Estimates, from a fitted model

# ML-estimated coefficient of linear thermal expansion [10⁻⁶/K]; ML-estimated formation enthalpy [eV/atom]; ML-estimated characteristic Debye temperature [K]; ML-estimated polycrystalline shear modulus [GPa]; ML-estimated melting point [K]
AgMgBiSe3: 15.7 -0.62 191 19.8 1085
Al0.74Sc0.26N (P63mc): 4.6 -1.70 798 96 2357
Mg2NiP2 (I4/mmm): 14.3 -0.66 408 44.9 1415
CsBaBr3 (Pnma, no. 62): 38.9 -2.42 138 8.2 1014
Rh2InC: 10.0 -0.21 329 71 1551
Cu2Ga0.02Ge0.98Se3: 9.5 -0.30 245 22.8 976
AsRh4: 10.4 -0.21 315 76 1598
LaFeGe (I4/mmm): 12.5 -0.57 255 33.0 1536
Cs2Mn2Nb6BrO15: 9.0 -2.68 357 49.3 1703
NaLi3BrCl3: 42.6 -2.05 321 16.7 832
Sr0.02Y2.98GaO6 (Cmc2_1, no. 36): 10.4 -3.54 487 67 2272
Zr0.9Cr2.1: 8.5 -0.02 377 51 1846
Ba11C2N10: 15.8 -0.80 189 16.1 1183
TiFe2B: 9.0 -0.49 632 134 1800
In7Ni2.25Pt0.75: 16.0 -0.27 251 41.2 986
Na2Ge2O5: 12.0 -2.05 412 29.8 1196